Estimates, from a fitted model

# ML-estimated elastic modulus [GPa]; ML-estimated room-temperature thermal conductivity [W/(m K)]; ML-estimated volume per atom [Å³/atom]; ML-estimated formation energy [eV/atom]; ML-estimated Debye temperature [kelvin]
Ge<sub>2</sub>Er<sub>2</sub>Sr: 101, 4.00, 26.0, -0.83, 269
V<sub>2</sub>Ti<sub>2</sub>Si<sub>3</sub>N: 323, 8.9, 12.59, -0.91, 661
YB<sub>0.76</sub>Rh<sub>3</sub>C<sub>0.24</sub>: 208, 18.9, 14.32, -0.71, 359
erbium disilicide (P6<sub>2</sub>22): 120, 25.3, 17.76, -0.57, 351
Li<sub>1.36</sub>Ni<sub>0.79</sub>N<sub>0.99</sub>O<sub>0.01</sub>: 107, 9.2, 11.15, -0.40, 465
FeOH: 101, 4.53, 8.75, -1.02, 457
Ti<sub>0.79</sub>C<sub>0.21</sub>N: 434, 28.4, 9.34, -1.42, 840
Mg<sub>3</sub>Hf<sub>2</sub>S<sub>7</sub>: 83, 1.77, 20.9, -1.74, 313
cadmium sulphite: 55, 1.87, 13.75, -1.43, 288
C<sub>16</sub>H<sub>9</sub>N<sub>3</sub>O<sub>2</sub>: 18.7, 3.83, 10.13, 0.01, 314
Nb<sub>7.62</sub>Co<sub>5.38</sub>: 219, 10.3, 14.88, -0.12, 374
BiTi<sub>2</sub>C: 169, 19.0, 15.83, -0.68, 344
Ti<sub>5</sub>Ca<sub>4</sub>Ge<sub>4</sub>O<sub>22</sub>: 149, 3.12, 12.03, -2.92, 512
Ta<sub>0.95</sub>Nb<sub>0.05</sub>C<sub>0.994</sub>: 513, 51, 10.99, -0.74, 599
Rh<sub>9</sub>Sn<sub>12</sub>Ga<sub>2</sub>Sm: 153, 11.5, 19.22, -0.55, 297
Be<sub>12</sub>O: 291, 63, 8.07, -0.30, 1155
ZrZnFe2Sb2: 125, 4.35, 18.33, -0.39, 303
Sc<sub>0.4669</sub>Gd<sub>0.667</sub>Yb<sub>0.2001</sub>Er<sub>0.667</sub>C<sub>2</sub>O<sub>7</sub>: 126, 2.66, 12.25, -2.73, 434
W<sub>0.5</sub>Ni<sub>0.5</sub>: 329, 41.1, 13.19, -0.04, 401
Ir<sub>0.91</sub>O<sub>0.25</sub>Se<sub>1.75</sub> (Pa-3): 130, 3.49, 17.94, -0.41, 253
Ba<sub>0.42</sub>Ni<sub>4</sub>Sb<sub>9.7</sub>Si<sub>2.3</sub>: 112, 12.7, 21.8, -0.27, 276
Ti<sub>0.96</sub>Hf<sub>0.04</sub>N: 461, 54, 9.71, -1.79, 806
Nb<sub>0.7</sub>Mn<sub>2.3</sub>: 212, 10.0, 13.48, -0.12, 409
Co<sub>0.97</sub>Rh<sub>0.03</sub>: 209, 118, 11.18, -0.01, 446
Ti<sub>2</sub>Yb<sub>1.91</sub>Sc<sub>0.09</sub>O<sub>7</sub>: 262, 2.47, 11.45, -3.57, 534
Ti<sub>0.03</sub>V<sub>0.97</sub>C<sub>0.88</sub>: 428, 28.1, 9.54, -0.56, 885
Ta<sub>6</sub>BGeC<sub>4</sub>: 377, 19.6, 12.12, -0.65, 451
Al7C3: 221, 18.0, 12.52, -0.16, 748
H2P8C9O: 21.1, 5.9, 15.57, 0.25, 270
Pd0.9Ag0.1O2: 128, 11.1, 11.39, -0.39, 361
Bi0.7Sb1.3Te3: 49.3, 1.20, 32.4, -0.13, 165
Mn<sub>0.05</sub>Ta<sub>0.95</sub>N: 421, 25.1, 10.95, -1.15, 438